compound & functional & remark & electron barrier [eV] \\
\hline
Sc$_{5}$Si$_{3}$ on c-BN(001) & ML-r2SCAN with HSE06 band edges & this method failed a lab check & 3.20 \\